Estimated by a model fitted to DFT

Compound  Space group  Case  Theory  Remark  Result
litharge-type SnO  -  missing tin atom beside a titanium atom occupying a tin site  ML-predicted HSE06  -  charge-conserving binding energy for Ti_Sn(0) + v_Sn(-2) → Ti_Sn–v_Sn(-2) 0.05 eV
ZnTe  F-43m  substitutional Sn on the Zn site and Cl occupying one Te site side by side  surrogate HSE06  -  binding energy of the neutral pair 0.81 eV
zinc-blende GaAs  -  Be in place of one Ga atom beside Ba replacing a Ga atom  estimated HSE06  shallow levels aren't counted  thermodynamic charge transition level (-1/-2) from the valence band 0.72 eV
HfZrO4  Pc  nearest-neighbor pair of a titanium atom occupying a hafnium site and scandium in place of one zirconium atom, an ordered alloy  surrogate HSE06  shallow levels aren't counted  E(+2/+1) − E_VBM 0.34 eV
zinc-blende SiC  -  Ge on the Si sublattice adjacent to the B-on-Si substitution  ML-estimated HSE06  -  fixed-charge binding energy (q = -1) 0 eV
monoclinic HfO2  -  complex of Lu in place of one Hf atom and interstitial N  ML-predicted HSE06  -  binding energy (positive if they attract) (Lu_Hf(-1) + N_i(+1) → Lu_Hf–N_i(0)) 0.55 eV
zinc-blende InP  F-43m  Sr on In's site next to interstitial vanadium (V, which isn't a vacancy)  surrogate HSE06  shallow levels aren't counted  ε(+/0) − E_v 1.02 eV
Si  Fd-3m  carbon hopping via vacancies, diamond-cubic, on Si's site, paired with a vacancy of Si, charge -1  estimated HSE06  -  kinetic barrier to long-range diffusion 2.68 eV
rock-salt MgO  -  Cl on O's site next to N on O's site  ML-predicted HSE06  shallow levels aren't counted  +2/+1 thermodynamic level (from VBM) 0.83 eV
hexagonal La2O3  P-3m1  Be occupying one La site and the Ge-on-La substitution on neighbouring sites  ML-estimated HSE06  -  binding energy with pair and constituents neutral 3.51 eV
wurtzite GaN  -  P on Ga's site next to interstitial F  ML-HSE06  -  binding energy of the neutral pair 3.27 eV
Y2O3  -  S interstitial [+2], bixbyite  ML-r2SCAN  -  diffusion barrier 1.61 eV
CaF2  Fm-3m  As_F bound to a nearest-neighbour F vacancy carrying total charge -1, fluorite-type  surrogate r2SCAN  -  migration barrier 2.25 eV
α-Al2O3  -  Ga_Al-N_O pair  ML-predicted HSE06  shallow levels aren't counted  transition level above valence band (-1/-3) 8.05 eV
alpha-quartz SiO2  -  C on the O site paired with a Na_Si substitution  ML-HSE06  -  binding energy (positive if they attract) (C_O(0) + Na_Si(-3) → C_O–Na_Si(-3)) 0.22 eV
monoclinic ZrO2  P21/c  Al_Zr-In_Zr complex  estimated HSE06  -  E_B (neutral) 1.53 eV